Output of a DFT surrogate for known or invented materials (not first-principles results):

[ML-r2SCAN with HSE06 band edges] SrFe₂O₄ in P2₁/c, Mn substituting for Fe (Mn_{Fe}), at the defect's most favorable μ limit (remark: further charges may be stable): defect formation energy E^f for a mid-gap Fermi level = 0.82 eV
[ML-r2SCAN with HSE06 band edges] pucherite (BVO), Eu substituting for Bi (Eu_{Bi}), at the defect's most favorable μ limit (remark: further charges may be stable): defect formation energy E^f for a mid-gap Fermi level = 0.27 eV
[ML-r2SCAN+rVV10 with HSE06 band edges] InAs (indium arsenide) in F4̄3m, Mg substituting for As (Mg_{As}), at the defect's most favorable μ limit (remark: further charges may be stable): defect formation energy E^f for a mid-gap Fermi level = 1.87 eV
[ML-r2SCAN with HSE06 band edges] Zr(SeO3)2 in P-3m1, As on O's site, in the growth that favours it most (remark: further charges may be stable): defect formation energy E^f for a mid-gap Fermi level = 4.72 eV
[ML-r2SCAN with HSE06 band edges] CsNaSi2O5 in Pna21, Si on Cs's site, in the growth that favours it most (remark: further charges may be stable): defect formation energy E^f for a mid-gap Fermi level = 2.89 eV
[ML-r2SCAN with HSE06 band edges] SiC (silicon carbide) in F4̄3m, H interstitial (Hᵢ), at the defect's most favorable μ limit (remark: further charges may be stable): defect formation energy E^f for a mid-gap Fermi level = 2.38 eV
[ML-r2SCAN+rVV10 with HSE06 band edges] CaCdSe2 in Pmn21, F on Se's site, in the growth that favours it most (remark: further charges may be stable): defect formation energy E^f for a mid-gap Fermi level = 1.05 eV
[an ML model of the study of a defect (r2SCAN, against HSE06's band edges, with one trapped carrier's self-interaction removed)] Zr₃N₄ (zirconium(IV) nitride) in P31c, Pt substituting for Zr (Pt_{Zr}) (remark: further charges may be stable): energy of formation of the defect with the Fermi energy at the gap centre, in the growth limit that favours it = 4.57 eV
[an ML model of the study of a defect (r2SCAN, against HSE06's band edges, with one trapped carrier's self-interaction removed)] SiSe₂ (silicon diselenide) in Pna2₁, B substituting for Si (B_{Si}) (remark: further charges may be stable): energy of formation of the defect with the Fermi energy at the gap centre, in the growth limit that favours it = 0.25 eV
[an ML model of the study of a defect (r2SCAN, against HSE06's band edges)] Ag2Ga2TeS3 in C2, interstitial Mg (remark: further charges may be stable): energy of formation of the defect with the Fermi energy at the gap centre, in the growth limit that favours it = 2.24 eV
[ML-r2SCAN with HSE06 band edges] monoclinic barium magnesium disilicate, Al substituting for Si (Al_{Si}), at the defect's most favorable μ limit (remark: further charges may be stable): defect formation energy E^f for a mid-gap Fermi level = 0.28 eV
[ML-r2SCAN with HSE06 band edges] InF₃ (indium fluoride) in R3̄c, N interstitial (Nᵢ), at the defect's most favorable μ limit (remark: further charges may be stable): defect formation energy E^f for a mid-gap Fermi level = 4.71 eV